Surrogate-model predictions (not simulated directly):

Calculations on Ge at infinite dilution in zirconium (space group No. 194) with ML-r2SCAN yield a solution energy E_sol (elemental solute reference) of -1.07 eV. With ML-r2SCAN, we obtain for Ca at infinite dilution in face-centered cubic gold a solution energy E_sol (elemental solute reference) of -2.10 eV. With ML-r2SCAN+rVV10, we obtain for a dilute Ba solute in Bi (space group C2/m) a solution energy E_sol (elemental solute reference) of -1.81 eV. Calculations on a dilute Si solute in W (space group Pm-3n) with ML-r2SCAN yield a solution energy E_sol (elemental solute reference) of 0.19 eV. Calculations on a dilute Ta solute in Cr (space group Im-3m) with ML-r2SCAN yield a solution energy E_sol (elemental solute reference) of 0.64 eV. Calculations on Ru at infinite dilution in hafnium metal (space group No. 194) with ML-r2SCAN yield a solution energy E_sol (elemental solute reference) of 0.50 eV. Calculations on a dilute Ru solute in Ag (space group Fm-3m) with ML-r2SCAN yield a solution energy E_sol (elemental solute reference) of 2.03 eV.